Calculated results with some random noise added

[approximate HSE06 hybrid DFT] 4H-SiC, complex of C on the Si site and S at the C position (remark: C_Si–S_C can rearrange into a lower defect): (1+/0) charge transition level above the VBM = 2.34 eV
[approximate HSE06 hybrid DFT] cubic CaF₂, O at the F position: (0/1−) charge transition level above the VBM = 4.62 eV
[approximate HSE06 hybrid DFT] ferroelectric orthorhombic HfO₂, complex of Mg at the Hf position and Sc at the Hf position (remark: the host may rearrange around Mg_Hf–Sc_Hf(+1)): (1+/0) charge transition level above the VBM = 0.45 eV
[approximate HSE06 hybrid DFT] ordered Hf₀.₅Zr₀.₅O₂ in Pc, complex of F at the O position and the Hf vacancy, ordered alloy structure (remark: the host may rearrange around F_O–v_Hf(0); F_O–v_Hf can rearrange into a lower defect): (0/3−) charge transition level above the VBM = 1.52 eV
[approximate HSE06 hybrid DFT] diamond-cubic Ge, complex of Bi at a substitutional site and C at a substitutional site: (1+/0) charge transition level above the VBM = 0.92 eV
[approximate HSE06 hybrid DFT] cubic In₂O₃, complex of the O vacancy and an interstitial H atom (remark: the atom fills the vacancy): (3+/1+) charge transition level above the VBM = 2.18 eV
[approximate HSE06 hybrid DFT] zircon-type HfSiO₄, complex of La at the Hf position and Si on the Hf site: (2−/3−) charge transition level above the VBM = 6.25 eV
[approximate HSE06 hybrid DFT] β-Ga2O3 in C2/m, Hf on Ga's site next to Zn on Ga's site: (1+/0) charge transition level above the VBM = 1.37 eV
[approximate HSE06 hybrid DFT] wurtzite AlN, complex of C at the N position and the Al vacancy (remark: C_N–v_Al(+4) can rearrange into a lower defect; C_N–v_Al(+4) may not be converged; C_N–v_Al(+3) can rearrange into a lower defect; C_N–v_Al(+3) may not be converged; C_N–v_Al can rearrange into a lower defect): (4+/3+) charge transition level above the VBM = 0.27 eV
[approximate HSE06 hybrid DFT] rutile SnO₂ in P4₂/mnm, complex of N at the O position and Zn at the Sn position: (2+/0) charge transition level above the VBM = 2.51 eV
[approximate HSE06 hybrid DFT] h-BN, complex of Al at the B position and C at the B position: (0/1−) charge transition level above the VBM = 5.26 eV
[approximate HSE06 hybrid DFT] beta-Si3N4 in P63/m, C on N's site next to C on N's site: (0/2−) charge transition level above the VBM = 3.57 eV
[approximate HSE06 hybrid DFT] α-Al₂O₃ in R-3c, complex of F at the O position and the Al vacancy (remark: F_O–v_Al(+3) can rearrange into a lower defect; the host may rearrange around F_O–v_Al(+3); the host may rearrange around F_O–v_Al(+2)): (3+/2+) charge transition level above the VBM = -0.18 eV
[approximate HSE06 hybrid DFT] cubic BAs in F-43m, complex of Be at the B position and Si at the As position: (0/1−) charge transition level above the VBM = -0.09 eV
[approximate HSE06 hybrid DFT] MgO in Fm-3m, Li on Mg's site next to N on O's site: (0/1−) charge transition level above the VBM = 1.14 eV
[approximate HSE06 hybrid DFT] α-quartz SiO2 in P3221, Hf on Si's site next to Hf on Si's site: (0/1−) charge transition level above the VBM = 6.78 eV
[approximate HSE06 hybrid DFT] zinc-blende InP in F-43m, P on In's site next to S on P's site (remark: at or just beyond a band edge in HSE06): (2+/1+) charge transition level above the VBM = -0.05 eV
[approximate HSE06 hybrid DFT] A-type La₂O₃, complex of Y at the La position and the La vacancy (remark: the host may rearrange around Y_La–v_La(0); the host may rearrange around Y_La–v_La(-1)): (0/1−) charge transition level above the VBM = 0.93 eV
[approximate HSE06 hybrid DFT] c-Si, complex of Au at a substitutional site and Sb at a substitutional site (remark: at or just beyond a band edge in HSE06): (1−/2−) charge transition level above the VBM = 1.37 eV
[approximate HSE06 hybrid DFT] monoclinic ZrO2 in P21/c, Si on Zr's site next to interstitial F (remark: Si_Zr–F_i(+1) can rearrange into a lower defect; the host may rearrange around Si_Zr–F_i(0); Si_Zr–F_i can rearrange into a lower defect; the host may rearrange around Si_Zr–F_i(+1)): (1+/0) charge transition level above the VBM = 0.49 eV
[approximate HSE06 hybrid DFT] cubic Y2O3 in Ia-3, interstitial O next to interstitial O: (1+/0) charge transition level above the VBM = 0.94 eV
[approximate HSE06 hybrid DFT] wurtzite GaN in P63mc, Fe on Ga's site next to Mg on Ga's site: (0/1−) charge transition level above the VBM = 0.72 eV